Machine-learning estimates, not calculations

sapphire (Al2O3), 1NN complex of a single Y atom replacing Al with Hf substituting for Al by ML-estimated HSE06 -> equilibrium binding energy at the conduction band's bottom 0.9 eV